Estimated by a model fitted to DFT

{"compound": "rhombohedral Sb (0001) grown on orthorhombic Ir2Si (010)", "method": "surrogate r2SCAN+rVV10", "work of separation W_sep [J/m2]": 1.63}
{"compound": "Cu3Au(111) on Ta2C(0001) (anti-CdI2 structure)", "method": "surrogate r2SCAN+rVV10", "remark": "this method has passed no lab check, and failed one on pairs that react", "work of separation W_sep [J/m2]": 4.32}
{"compound": "R-3m KErS2(0001) on I4/mmm Pr2O2Te(101)", "method": "surrogate r2SCAN+rVV10", "work of separation W_sep [J/m2]": 1.1}
{"compound": "cubic SiGe (110) grown on half-Heusler YPtSb (110)", "method": "surrogate r2SCAN+rVV10", "work of separation W_sep [J/m2]": 1.87}
{"compound": "Pd (001)/ThO2 (110)", "method": "surrogate r2SCAN+rVV10", "remark": "this method failed a lab check: a work of adhesion's change between two substrates", "work of separation W_sep [J/m2]": 1.47}
{"compound": "Fm-3m LaBi(100) on I4/mcm Zr2Si(001)", "method": "surrogate r2SCAN+rVV10", "work of separation W_sep [J/m2]": 2.05}
{"compound": "bcc Nb (110) grown on hexagonal Dy (10-10)", "method": "surrogate r2SCAN+rVV10", "work of separation W_sep [J/m2]": 2.83}
{"compound": "P63/mmc AuSn(10-11) on P6/mmm YSi2(10-10)", "method": "surrogate r2SCAN+rVV10", "work of separation W_sep [J/m2]": 1.75}
{"compound": "hexagonal FeSn (0001) grown on hexagonal TlInS2 (0001)", "method": "surrogate r2SCAN+rVV10", "remark": "this method failed a lab check: work of separation", "work of separation W_sep [J/m2]": 0.39}
{"compound": "monoclinic Ta2O5 (100) grown on rhombohedral Sb2Te2Se (0001)", "method": "surrogate r2SCAN+rVV10", "work of separation W_sep [J/m2]": 0.3}
{"compound": "TaN (11-20) [P-62m] grown on C15 YPt2 (111)", "method": "surrogate r2SCAN+rVV10", "work of separation W_sep [J/m2]": 2.87}
{"compound": "antifluorite Rh2P (110) grown on antiperovskite Ti3InN (100)", "method": "surrogate r2SCAN+rVV10", "work of separation W_sep [J/m2]": 3.39}
{"compound": "Pnnm Ti2Se(100) on Pm-3n V3Sb(100)", "method": "surrogate r2SCAN+rVV10", "work of separation W_sep [J/m2]": 3.24}
{"compound": "Pm-3m YZn(100) on R-3 NiTiO3(10-11)", "method": "surrogate r2SCAN+rVV10", "remark": "this method failed a lab check: work of separation", "work of separation W_sep [J/m2]": 2.36}
{"compound": "delafossite PtCoO2 (01-12) grown on tetragonal NbAs (103)", "method": "surrogate r2SCAN+rVV10", "work of separation W_sep [J/m2]": 1.7}
{"compound": "monoclinic TaSb2 (10-1) grown on rhombohedral Sb2Te2Se (0001)", "method": "surrogate r2SCAN+rVV10", "remark": "this method failed a lab check: work of separation", "work of separation W_sep [J/m2]": 0.3}
{"compound": "trirutile MgTa2O6 (100) grown on cubic KHgF3 (110)", "method": "surrogate r2SCAN+rVV10", "work of separation W_sep [J/m2]": 1.32}
{"compound": "tetragonal Mo3B2 (100) grown on tetragonal CuGaTe2 (110)", "method": "surrogate r2SCAN+rVV10", "remark": "this method failed a lab check: work of separation", "work of separation W_sep [J/m2]": 2.47}
{"compound": "orthorhombic Ti6Ge5 (010) grown on fcc Ag (100)", "method": "surrogate r2SCAN+rVV10", "work of separation W_sep [J/m2]": 2.03}
{"compound": "cubic TiC (100) grown on orthorhombic Sr2In2O5 (100)", "method": "surrogate r2SCAN+rVV10", "remark": "this method failed a lab check: work of separation", "work of separation W_sep [J/m2]": 1.38}
{"compound": "P21/c Pt5Se4(001) on Pnma Sb2S3(100)", "method": "surrogate r2SCAN+rVV10", "remark": "this method failed a lab check: work of separation", "work of separation W_sep [J/m2]": 0.45}
{"compound": "cubic LaRu2 (100) grown on cubic ScAs (100)", "method": "surrogate r2SCAN+rVV10", "work of separation W_sep [J/m2]": 2.3}
{"compound": "orthorhombic LaYO3 (001) grown on orthorhombic Ag2SO4 (011)", "method": "surrogate r2SCAN+rVV10", "work of separation W_sep [J/m2]": 1.26}
{"compound": "tetragonal Ti5Te4 (110) grown on cubic TiW (100) [bcc (100)]", "method": "surrogate r2SCAN+rVV10", "work of separation W_sep [J/m2]": 1.9}